However they are worded, all statements below give machine-learned estimates of the named method's results, not calculations or measurements. Some random noise has been added.

Next is a defect pair in orthorhombic Si2N2O with a single Mo interstitial next to P occupying one O site, where ML-estimated HSE06 puts the binding energy (neutral pair relative to its separate neutral parts, positive if bound) at about 4.7 eV.
Note that the ML-estimated HSE06 attachment energy (one extra neutral interstitial joining a neutral cluster, positive if bound) for one Zn atom in an interstitial position trapped by a monovacancy with four S substituted in its first shell in germanium is 1.6 eV.
The value we adopt for the ML-estimated r2SCAN interfacial work of separation of the Au(111)/Ti-ended Ti2SC(0001) (211 MAX structure) interface after the addition of 14.5 O atoms per square nanometre (remark: not checked against measurements) is 0.2 J/m2.
The relaxed work of separation (impurity left on the energetically preferred surface) for the Cr(110)/NbN(110) (rock salt structure) interface after the addition of 1/4 ML of B (remark: this method has passed no lab check, and failed one on pairs that react), according to ML-estimated r2SCAN+rVV10, is 4.49 J/m².
If you need the bulk-to-interface transfer energy (dopant energy at the best interface site minus that in the semiconductor) for Ag at an interstitial site at the Si(111) face beneath a layer of Ca (fcc) (remark: an idealized interface), ML-estimated r2SCAN gives about -2.7 eV.
For a system consisting of one In atom in place of a host Si atom at the buried interface of CaAl2-covered Si(111) (remark: an idealized interface), the ML-estimated r2SCAN interfacial segregation energy is -2.0 eV.
This section concerns substitutional H on the C site in the first coordination shell of substitutional Be on the Si site in SiC (P63mc), whose complex binding energy (sum of the two neutral formation energies minus that of the neutral pair) in ML-estimated HSE06 is 2.62 eV.
The table lists the ML-estimated r2SCAN separation energy per unit area (after relaxation, impurity kept on the side that minimizes the energy) for an overlayer of Au(001) on IrO2(110) (rutile structure) with 6.3 atoms of S per square nanometre at the buried interface (remark: not checked against measurements) as 0.4 J/m2.
Turning to a defect pair in GaP (F-43m) with one Ni atom in an interstitial position next to the Sb_P substitutional defect, the ML-estimated HSE06 binding energy (energy released when two neutral defects form a neutral pair) amounts to about 0.1 eV.
Density functional theory with ML-estimated HSE06 puts the pair binding energy for the P_Se substitutional defect in the first coordination shell of the Ni adatom in monolayer WSe2 (remark: all defects neutral) at about 2.69 eV.
We consider substitutional Mn on the Si site adjacent to a single N vacancy in Si2N2O, for which the ML-estimated HSE06 neutral-pair binding energy (positive when the pair is more stable than its separate neutral parts) is 3.17 eV.
We consider an interface between Au3Zn and Si(111) containing an interstitial O atom (remark: an idealized interface), for which the ML-estimated r2SCAN segregation energy (best interface site versus semiconductor bulk, negative values favour pile-up) is about -0.2 eV.
Within ML-estimated r2SCAN+rVV10, the relaxed separation work (lower of the values for leaving the impurity on the film or on the substrate) for an overlayer of Ta(110) on N-ended ε-Fe2N-type Ta2N(-12-11) with 10.8 atoms of H per square nanometre at the buried interface (remark: this method has passed no lab check, and failed one on pairs that react) comes to 3.4 J/m².
Evaluating the interfacial segregation energy (energy at the preferred interface site, taking the semiconductor interior as zero) for S occupying one Si site at the interface between YPd3 and Si(001) (remark: an idealized interface) with ML-estimated r2SCAN gives about -1.8 eV.
For a system consisting of the vanadium interstitial located at the Si(111)/PtSn boundary (remark: an idealized interface), the ML-estimated r2SCAN best-site segregation energy is about -1.4 eV.
Result for bulk 2H-WSe2 with Br at a site normally held by Se sitting right next to the Be-on-W substitution, ML-estimated HSE06 level, association energy (energy released on pairing, with all species neutral): about 2.1 eV.
The value we adopt for the ML-estimated r2SCAN relaxed separation work of the Pd(111)/PtCoO2(11-20) (delafossite structure) stack with Si at 1/4 monolayer coverage between the layers (remark: not checked against measurements) is 2.82 J/m².
